Calculated results with some random noise added

{"formula": "diamond cubic silicon", "case": "pair made of Al at a substitutional site and Ga at a substitutional site", "xc": "approximate DFT-HSE06", "complex binding energy for neutral pair from neutral constituents (isolated defects minus complex) [eV]": 0.49}
{"formula": "monoclinic ZrO2", "sg": "P21/c", "case": "Mg on Zr's site next to N on O's site", "xc": "approximate DFT-HSE06", "remark": "Mg_Zr–N_O(+5) has rearranged away from the named sites; Mg_Zr–N_O(+5) may not be converged", "complex binding energy for Mg_{Zr}⁰ + N_{O}⁵⁺ -> (Mg_{Zr}-N_{O})⁵⁺ (isolated defects minus complex) [eV]": 3.07}
{"formula": "beta-Ga2O3", "sg": "C2/m", "case": "S on O's site next to Ti on Ga's site", "xc": "approximate DFT-HSE06", "remark": "S_O–Ti_Ga(+5) may not be converged; S_O(+4) may not be converged; the host may rearrange around S_O(+4)", "complex binding energy for S_{O}⁴⁺ + Ti_{Ga}⁺ -> (S_{O}-Ti_{Ga})⁵⁺ (isolated defects minus complex) [eV]": -1.46}
{"formula": "2H-MoS2", "sg": "P63/mmc", "case": "Nb on Mo's site next to O on S's site", "xc": "approximate DFT-HSE06", "complex binding energy for EF at the CBM (isolated defects minus complex) [eV]": 0.26}
{"formula": "α-quartz silica", "case": "pair made of N incorporated on the O sublattice and P incorporated on the Si sublattice", "xc": "approximate DFT-HSE06", "remark": "the host may rearrange around N_O–P_Si(-2)", "complex binding energy for EF at the CBM (isolated defects minus complex) [eV]": 0.07}
{"formula": "rhombohedral lanthanum aluminate", "case": "pair made of an Al-site vacancy and an O-site vacancy", "xc": "approximate DFT-HSE06", "complex binding energy for V_{Al}³⁻ + V_{O}²⁺ -> (V_{Al}-V_{O})⁻ (isolated defects minus complex) [eV]": 2.14}
{"formula": "monoclinic ordered Hf₀.₅Zr₀.₅O₂", "sg": "Pc", "case": "pair made of Al incorporated on the Zr sublattice and W incorporated on the Hf sublattice, modeled as an ordered alloy", "xc": "approximate DFT-HSE06", "complex binding energy for Al_{Zr}⁻ + W_{Hf}⁺ -> (Al_{Zr}-W_{Hf})⁰ (isolated defects minus complex) [eV]": 0.44}
{"formula": "cubic boron nitride", "sg": "F-43m", "case": "pair made of C incorporated on the N sublattice and a N-site vacancy", "xc": "approximate DFT-HSE06", "remark": "C_N–v_N can rearrange into a lower defect; v_N can rearrange into a lower defect", "complex binding energy for C_{N}⁰ + V_{N}⁺ -> (C_{N}-V_{N})⁺ (isolated defects minus complex) [eV]": 1.25}